Machine-learning estimates, not calculations

When Sr2Ta2O7(010) covered by Fe(110) is calculated with ML-estimated r2SCAN+rVV10 (remark: this method failed a lab check: work of separation), the work of separation is 0.89 J/m².
We ran ML-estimated r2SCAN+rVV10 on Rh(001) on TeO2(101) (paratellurite type) (remark: this method failed a lab check: a work of adhesion's change between two substrates) and found that its work of separation is 1.26 J/m².
When InAs(110) covered by Pd(110) is calculated with ML-estimated r2SCAN+rVV10 (remark: this method failed a lab check: work of separation), the work of separation is 2.63 J/m².
When Sc(0001) on KMgF3(110) (cubic perovskite structure) is calculated with ML-estimated r2SCAN+rVV10 (remark: this method failed a lab check: a work of adhesion's change between two substrates), the work of separation is 1.14 J/m².
When Cs2SnCl6(100) covered by Cu2CdSnS4(103) is calculated with ML-estimated r2SCAN+rVV10, the work of separation is 0.19 J/m².
We ran ML-estimated r2SCAN+rVV10 on ZrRu(110) covered by Ru5Si3(110) and found that its work of separation is 4.34 J/m².
We ran ML-estimated r2SCAN+rVV10 on Ba2ZnAs2(010) covered by Ho(10-10) (remark: this method failed a lab check: work of separation) and found that its work of separation is 1.14 J/m².
We ran ML-estimated r2SCAN+rVV10 on Bi2Te2S(0001) covered by hexagonal CdSe(0001)B and found that its work of separation is 0.41 J/m².